These calculated values have been blurred a little, so none is exact

We ran approximate HSE06 on the 1NN complex of the La_Hf substitutional defect with Sc at a site normally held by Hf in polar orthorhombic HfO2 (remark: the host may rearrange around La_Hf–Sc_Hf(0)) and found that its binding energy for all-neutral constituents is 0.82 eV.
When B at a site normally held by Ge paired with a single H interstitial at nearest-neighbour distance in germanium is calculated with approximate HSE06, the neutral-state association energy is 1.69 eV.
When interstitial Cu in α-quartz SiO2 in P3221 is calculated with approximate HSE06, the +2/+1 charge-state transition energy above the VBM is 1 eV.
We ran approximate HSE06 on a complex of an extra, interstitial N atom and an extra, interstitial N atom in 4H-SiC (remark: the host may rearrange around N_i–N_i(+2)) and found that its +2/0 level, VBM-referenced is 1.72 eV.
When the W interstitial carrying total charge +3 in rutile SnO2 (unpaired electrons: 1) is calculated with approximate r2SCAN (remark: r2SCAN's barrier changed by +0.36 eV from the smaller supercell to the larger, so it may not be converged in the cell's size; In r2SCAN, at the lowest form, a mostly filled level lies 0.40 eV above the host's conduction edge, so with that method's gap the defect may not hold this charge there), the hopping barrier for long-range diffusion (within the (0 0 1) plane) is 1.48 eV.
When a complex of substitutional F on the O sublattice and N in place of one O atom in wurtzite ZnO is calculated with approximate HSE06 (remark: F_O–N_O(+5) has rearranged away from the named sites; F_O–N_O(+5) may not be converged), the transition level below conduction band (+5/+1) is 2.01 eV.
When Si on Al's site next to a vacancy of As in zinc-blende AlAs in F-43m is calculated with approximate HSE06 (remark: Si_Al–v_As can rearrange into a lower defect), the binding energy of the pair in charge state 0 is 0.7 eV.
We ran approximate HSE06 on substitutional In on the Ga sublattice next to interstitial Be in wurtzite GaN and found that its complex binding energy, In_Ga(0) + Be_i(+2) → In_Ga–Be_i(+2) is 0.54 eV.
When Mg on Hf's site next to Ti on Hf's site in Hf0.5Zr0.5O2 in hafnia's polar orthorhombic form, with Hf and Zr in alternate (001) planes is calculated with approximate HSE06 (remark: the host may rearrange around Mg_Hf–Ti_Hf(+1)), the charge transition level (+1/0) below the conduction band minimum is 4.99 eV.
We ran approximate HSE06 on the 1NN complex of Al on the La sublattice with the F_O substitutional defect in hexagonal La2O3 and found that its binding energy associated with Al_La(0) + F_O(+1) → Al_La–F_O(+1) is -0.07 eV.
When an O vacancy in quartz-type GeO2 is calculated with approximate HSE06 (remark: at or just beyond a band edge in HSE06), the ε(0/-1) above the valence band maximum is 5.47 eV.
When Hf at a site normally held by Si and Mg occupying one Si site side by side in beta-Si3N4 is calculated with approximate HSE06, the ε(-1/-2) referenced to the valence band edge is 1.9 eV.
We ran approximate HSE06 on S at a site normally held by Si paired with the F interstitial at nearest-neighbour distance in silicon and found that its stabilization energy of the pair in S_Si(0) + F_i(+1) → S_Si–F_i(+1) is 2.17 eV.
We ran approximate HSE06 on Sn atom at an interstitial site in charge state 0 in AlN (wurtzite) (remark: r2SCAN's barrier changed by +0.33 eV from the smaller supercell to the larger, so it may not be converged in the cell's size) and found that its migration barrier (within the (0 0 1) plane) is 1.31 eV.
We ran approximate HSE06 on the nearest-neighbour pair of substitutional As on the Ga site and N substituting for As in zinc-blende GaAs in F-43m and found that its neutral binding energy is 1.38 eV.
When germanium on the zirconium site paired with substitutional nitrogen on the oxygen sublattice in monoclinic ZrO2 is calculated with approximate HSE06, the depth of the +1/-1 level below the CBM is 2.86 eV.
We ran approximate HSE06 on C on the Al site paired with a missing Al atom in α-Al2O3 (remark: C_Al–v_Al(-3) may not be converged) and found that its ε(-2/-3) − E_V is 6.51 eV.
We ran approximate r2SCAN on the Au_Ni-V_Ni pair in Ni (fcc) and found that its rate-limiting migration barrier (in all three dimensions) is 1.4 eV.
We ran approximate r2SCAN on the -1 state of F on interstitial sites in zinc-blende BAs and found that its activation energy for migration (in all three dimensions) is 1.17 eV.
We ran approximate HSE06 on interstitial Li paired with Li occupying one Ga site at nearest-neighbour distance in beta-Ga2O3 in C2/m and found that its ε(0/-1) referenced to the valence band edge is 0.75 eV.
When Nb on Mo's site next to a vacancy of S in bulk 2H-MoS2 is calculated with approximate HSE06, the binding energy with the Fermi level at the valence band's top is 0.58 eV.
When a complex of an O_F substitution and oxygen replacing a fluorine atom in fluorite CaF2 is calculated with approximate HSE06 (remark: the host may rearrange around O_F(+1)), the binding energy (positive if they attract) (O_F(+1) + O_F(+1) → O_F–O_F(+2)) is 3.35 eV.
When the Al_Ti-Nb_Ti complex in tetragonal SrTiO3 in I4/mcm is calculated with approximate HSE06 (remark: sensitive to the host's soft mode; the perfect host can distort, which the reference lacks), the equilibrium binding energy at the conduction band's bottom is -0.14 eV.
When the S-on-N substitution adjacent to the Si_B substitutional defect in cubic BN is calculated with approximate HSE06, the binding energy with the Fermi level at mid-gap is -2.46 eV.